Estimated by a model fitted to DFT

Calculations on Ag on the C sublattice immediately neighbouring an interstitial H atom in C (Fd-3m) with estimated HSE06 yield a E_B (neutral) of 3.53 eV. With estimated HSE06, we obtain for Ge on Al's site next to Ta on Al's site in wurtzite AlN an energy gain upon Ge_Al(-1) + Ta_Al(0) → Ge_Al–Ta_Al(-1) of 1.22 eV. With ML-r2SCAN, we obtain for In(i) carrying total charge +1 in HfO2 (monoclinic) a migration barrier of 2.18 eV. With estimated HSE06, we obtain for a single Sr atom replacing Hf next to an extra O atom between lattice sites in Hf0.5Zr0.5O2 in hafnia's polar orthorhombic form, with Hf and Zr in alternate (001) planes a binding energy (Fermi level at mid-gap) of 0.18 eV. With ML-HSE06, we obtain for an Al_W substitution next to a Ba_W substitution in bulk 2H-WSe2 an energy lowering upon pairing, Al_W(-1) + Ba_W(0) → Al_W–Ba_W(-1) of 1.48 eV. With ML-predicted HSE06, we obtain for the nearest-neighbour configuration of the Ba-on-Zr substitution and Al occupying one Zr site in monoclinic ZrO2 (P21/c) a binding energy (positive if they attract) (between neutral defects) of 1.89 eV. With ML-HSE06, we obtain for a complex of Re at a site normally held by Al and interstitial Co at nearest-neighbour separation in α-Al2O3 (R-3c) a binding energy (positive if they attract) (Re_Al(-2) + Co_i(-1) → Re_Al–Co_i(-3)) of 1.38 eV. With ML-estimated HSE06, we obtain for one S atom in place of a host O atom next to N on the O sublattice in rock-salt MgO (remark: shallow levels aren't counted) a ε(+1/0) referenced to the valence band edge of 1.75 eV. With surrogate HSE06, we obtain for S at a Si site next to an extra, interstitial Cu atom in diamond cubic Si (Fd-3m) a binding energy (attraction positive) for S_Si(0) + Cu_i(0) → S_Si–Cu_i(0) of 1.14 eV. Calculations on the Li interstitial and the Li interstitial on neighbouring sites in α-Ge with ML-estimated HSE06 yield a neutral complex dissociation energy of 0 eV. With ML-predicted HSE06, we obtain for the nearest-neighbour configuration of Sn occupying one In site and an extra Li atom between lattice sites in zinc-blende InP an energy gain upon Sn_In(+1) + Li_i(+1) → Sn_In–Li_i(+2) of -0.35 eV. With ML-estimated r2SCAN, we obtain for H(Pt) diffusing via V(Pt) in Pt (fcc) a migration barrier of 0.54 eV. Calculations on As on Mo's site next to Ta on Mo's site in bulk 2H-MoS2 with estimated HSE06 yield a binding energy (positive if they attract) (As_Mo(0) + Ta_Mo(-1) → As_Mo–Ta_Mo(-1)) of 0.04 eV. With ML-predicted HSE06, we obtain for a complex of Zr occupying one Ga site and Ni at an interstitial site at nearest-neighbour separation in β-Ga2O3 a binding energy with pair and constituents neutral of 0.07 eV. Calculations on Cr_Zr–V_Zr pair in rock-salt ZrN with surrogate r2SCAN yield a diffusion barrier of 3.71 eV. With ML-r2SCAN, we obtain for Hf_int(+2) in WS2 (P63/mmc) (bulk 2H) a migration barrier of 1.6 eV. With surrogate r2SCAN, we obtain for the interstitial Mn atom in the +1 charge state in YOF (R-3m) (rhombohedral) an activation energy for migration of 1.33 eV. With ML-predicted HSE06, we obtain for the P_Si-Li_i complex in α-quartz SiO2 (P3221) a neutral complex dissociation energy of 3.88 eV. With estimated HSE06, we obtain for a vacancy of N next to interstitial Cu in bulk hexagonal BN (remark: shallow levels aren't counted) a thermodynamic charge transition level (-1/-2) from the valence band of 5.25 eV. Calculations on the Se_Te-Ta_Zn pair in zinc-blende ZnTe with ML-predicted HSE06 (remark: shallow levels aren't counted) yield a CBM-referenced depth of ε(+1/0) of 0.57 eV. Calculations on the 0 state of Zr_int in AlAs (F-43m) (zinc-blende) with surrogate r2SCAN yield a migration barrier of 1.79 eV. With ML-predicted HSE06, we obtain for a Fe interstitial beside a vacancy on the Ge site in quartz-type GeO2 (remark: shallow levels aren't counted) a (-1/-2) level measured from the valence band maximum of 3.98 eV. Calculations on Ge on La's site next to Sn on La's site in rhombohedral perovskite LaAlO3 with ML-predicted HSE06 yield a binding energy of the neutral pair of 1.38 eV. With ML-estimated r2SCAN, we obtain for Zr migration by the vacancy mechanism in TiN (Fm-3m) (rock-salt, on N's site, paired with a vacancy of N) a long-range migration barrier of 3.72 eV.